Approximate values: calculated results with some random noise added.

For an interfacial Sn_Ge or Sn_Si defect in the Si0.75Ge0.25/Si(001) heterostructure (impurity sheet density 1.69×10¹⁴ cm⁻²) (remark: the alloy is an ordered stand-in), the approximate HSE06 E(impurity at interface) − E(impurity in bulk Si) is -0.1 eV.
Modelling the Al0.5Ga0.5As/GaAs(001) heterojunction with an interfacial O_As defect (impurity sheet density 1.56×10¹⁴ cm⁻²) with approximate r2SCAN, one finds that the ΔE_seg (Al0.5Ga0.5As bulk → interface) is about 0.00 eV.
For a system consisting of the Al0.25Ga0.75As/GaAs(001) heterojunction with an interfacial Se_As defect (impurity sheet density 1.56×10¹⁴ cm⁻²), the approximate HSE06 ΔE_seg (Al0.25Ga0.75As bulk → interface) is about -0.02 eV.
Approximate r2SCAN predicts the E(impurity at interface) − E(impurity in bulk Ge) for Sb in place of Ge or Si at the interface of Ge on Si(111) (1.95×10¹⁴ per cm²) to be about -0.2 eV.
The approximate r2SCAN prediction for the ΔE_seg (In0.5Ga0.5P bulk → interface) of the In0.5Al0.5P/In0.5Ga0.5P(001) heterojunction with an interfacial S_P defect (impurity sheet density 1.55×10¹⁴ cm⁻²) is about 0.0 eV.
The ΔE_seg (GaN bulk → interface) that approximate r2SCAN assigns to indium substituted for aluminum or gallium at the interface between AlN and the GaN(0001) substrate (impurity sheet density 2.85×10¹⁴ cm⁻²) is about -0.12 eV.
The approximate r2SCAN data give the ΔE_seg (Si0.75Ge0.25 bulk → interface) for the Si/Si0.75Ge0.25(001) heterojunction with Cl incorporated interstitially at the interface (impurity sheet density 1.66×10¹⁴ cm⁻²) (remark: the alloy is an ordered stand-in) as about -0.08 eV.
In the approximate r2SCAN description of Cu_i at the Al0.5Ga0.5As/GaAs(001) heterointerface (impurity sheet density 1.56×10¹⁴ cm⁻²), the ΔE_seg (Al0.5Ga0.5As bulk → interface) is 0.00 eV.
